Estimated by a model fitted to DFT

- diamond cubic Si (Fd-3m), complex of substitutional germanium on the silicon sublattice and platinum on the silicon site: estimated HSE06 (remark: shallow levels aren't counted) 0/-1 level, VBM-referenced 0.93 eV